formula & space group & method & 12 component of the elastic stiffness tensor in Voigt notation [GPa] \\
\hline
Li$_2$Dy$_2$O & P4/mmm & ML-r²SCAN & 36 \\
AuSr$_3$N & Pm$\bar{3}$m & ML-r2SCAN+rVV10 & 24 \\
Co$_7$Ba$_3$P$_2$ & R$\bar{3}$m & ML-r²SCAN & 40 \\
Al$_2$Mg$_3$Na$_2$F$_{14}$ & I2$_1$3 & ML-r²SCAN & 42 \\
Cr$_5$FeTi$_4$ & P4/mmm & ML-r²SCAN & 58 \\
Be3Ag3Ir14Au4 & P21/m & ML-r²SCAN & 168 \\
Th6ZnGaC2 & Cmcm & ML-r²SCAN & 54 \\
Au$_4$Fe$_3$InAl$_4$Ca & P1 & ML-r²SCAN & 75 \\
Sr7Zn3Pt2Rh2 & I-42d & ML-r²SCAN & 26 \\
U$_3$PaCs$_2$O$_{12}$ & R$\bar{3}$m & ML-r²SCAN & 57 \\
Al$_2$MgSe$_4$ spinel & - & ML-r2SCAN+rVV10 & 62 \\
Al6As2P3Te & C2/m & ML-r²SCAN & 39 \\